Approximate values from a learned model

formula & method & remark & n-SBH [eV] \\
\hline
single-layer MoSSe (Se side down)/Pb(111) & ML-r2SCAN+rVV10 with HSE06 band edges & this method failed a lab check & 0.60 \\